Estimates, from a fitted model

# ML-estimated energy of formation [eV/atom]
Zn2Si, -0.06
Rb2Pt3O7, -1.02
O0.48Ga0.52, -1.97
Co0.25Ni0.75As2.92, -0.21
AlCrO3, -2.91
CoH2SeO5, -1.05
Rb6Hf2Ag7Rh3F30, -2.40
LiFeLaO3, -2.63
Sn2SBr2, -0.69
Fe2As3 (No. 225), -0.21
K2Rb3Mn2Br9, -1.76
Ru0.65Fe0.35 (P63/mmc), 0.05
LaIn, -0.59
NaAg9Te5, -0.20
NdTl13, -0.08
Y3Si, -0.55